Surrogate-model predictions

## Fm3̄m LaMg₃ (110)/P4/mmm TaRu (101)
surrogate r2SCAN+rVV10 results
ideal work of separation (W_sep): 2.89 J/m^2

## Li (110) on an OsO₂ (101) substrate
surrogate r2SCAN+rVV10 results
remark: this method has passed no lab check, and failed one on pairs that react
separation work: 2.86 J/m^2

## Fd3̄m ZrW₂ (110)/P4/mmm NbIr (110)
surrogate r2SCAN+rVV10 results
ideal work of separation (W_sep): 5.21 J/m^2

## P6₃/mmc Hf (0001)/I4̄ Cu₂ZnSnS₄ (100)
surrogate r2SCAN+rVV10 results
remark: this method failed a lab check: work of separation
ideal work of separation (W_sep): 2.99 J/m^2

## I4/mcm Ta2B(001) on Pm-3m BaSnO3(110)
surrogate r2SCAN+rVV10 results
remark: this method failed a lab check: work of separation
ideal work of separation (W_sep): 3.67 J/m^2

## Al(001) on LiYF4(101) (scheelite structure)
surrogate r2SCAN+rVV10 results
remark: this method failed a lab check: a work of adhesion's change between two substrates
separation work: 0.38 J/m^2

## I4/mcm Zr₂Ni (110)/Fm3̄m K₂Pt (111)
surrogate r2SCAN+rVV10 results
remark: this method failed a lab check: work of separation
ideal work of separation (W_sep): 2.03 J/m^2

## I-42m Zr3GeO8(001) on F-43m BeS(100)
surrogate r2SCAN+rVV10 results
ideal work of separation (W_sep): 2 J/m^2

## Fm3̄m Ca (111)/Pm3̄m LaZn (110)
surrogate r2SCAN+rVV10 results
ideal work of separation (W_sep): 1.26 J/m^2

## Cmc21 K2Se3(110) on Fm-3m Na2O(111)
surrogate r2SCAN+rVV10 results
ideal work of separation (W_sep): 0.32 J/m^2

## R3̄ CrGeTe₃ (0001)/Fm3̄m BaF₂ (111)
surrogate r2SCAN+rVV10 results
ideal work of separation (W_sep): 0.25 J/m^2

## Pm3̄m Ti₃AlN (110)/P4̄2₁c Pd₄Se (100)
surrogate r2SCAN+rVV10 results
ideal work of separation (W_sep): 5.19 J/m^2